| Crystal | Space group | Case | Theory | Remark | Trap level E_t − E_v (+/0) [eV] |
|---|---|---|---|---|---|
| CaZnO2 | No. 166 | V(O) | ML-r2SCAN with HSE06 band edges | further charges may be stable | 2.94 |
| GeMoO5 | No. 60 | Re(Mo) | ML-HSE06 hybrid DFT | further charges may be stable | 2.46 |
| Pb3(AsO4)2 | No. 166 | Cl(O) | ML-DD-RSH-CAM | further charges may be stable | 3.49 |
| KYS2 | No. 166 | La(K) | ML-HSE06 hybrid DFT | further charges may be stable | 3.24 |
| ordered Ga0.5Sc0.5N | No. 156 | N(Ga) | ML-DD-RSH-CAM | further charges may be stable | 1.71 |
| Li3BN2 | P21/c | Co on Li's site | ML-r2SCAN with HSE06 band edges | further charges may be stable | 2.67 |
| AgCd2AlTe4 | No. 121 | Si(Al) | ML-HSE06 hybrid DFT | further charges may be stable | 1.59 |
| Ni2ZrO4 | Imma | Zr on Ni's site | ML-r2SCAN with HSE06 band edges | further charges may be stable | 3.25 |
| β-FeSi2 | - | Nb(Si) | ML-r2SCAN with HSE06 band edges | further charges may be stable | 0.86 |
| InGa2N3 | Cmc21 | Cu on Ga's site | ML-HSE06 hybrid DFT | further charges may be stable | 0.21 |
| Al2Ge2O7 | No. 15 | Fe(Ge) | ML-r2SCAN with HSE06 band edges | further charges may be stable | 1.46 |
| Pd(NO3)2 | P21/c | Er on Pd's site | ML-DD-RSH-CAM | further charges may be stable; 4f levels left out | 3.16 |
| AgCd2GaSe4 | No. 121 | In(Cd) | ML-HSE06 hybrid DFT | further charges may be stable | 1.44 |
| MgAl2C2 | No. 164 | Al(Mg) | ML-HSE06 hybrid DFT | further charges may be stable | 2.49 |
| MgSnAs2 | No. 122 | Li(Mg) | ML-r2SCAN with HSE06 band edges | further charges may be stable | 0.04 |
| Ca2Pt3O8 | No. 166 | F(O) | ML-r2SCAN with HSE06 band edges | further charges may be stable | 1.28 |
| CuGaTe2 | I-42d | Ni on Cu's site | ML-DD-RSH-CAM | further charges may be stable | 0.82 |
| ordered Cd0.125Zn0.875Se | No. 216 | Co(Zn) | ML-HSE06 hybrid DFT | further charges may be stable | 0.01 |
| Be2AlO2N | No. 52 | Be(N) | ML-HSE06 hybrid DFT | further charges may be stable | 4.05 |
| Ba2TiS4 | No. 11 | Nb(Ti) | ML-HSE06 hybrid DFT | further charges may be stable | 2.54 |
| Mg3Pa2O8 | No. 166 | V(O) | ML-r2SCAN with HSE06 band edges | further charges may be stable | 4.01 |
| RbAc2CuS4 | Cmcm | S on Ac's site | ML-HSE06 hybrid DFT | further charges may be stable | 0.53 |
| AlP | No. 216 | H(i) | ML-HSE06 hybrid DFT | further charges may be stable | 1.56 |
| HgGaAlTe4 | No. 82 | Cr(Ga) | ML-HSE06 hybrid DFT | further charges may be stable | 0.07 |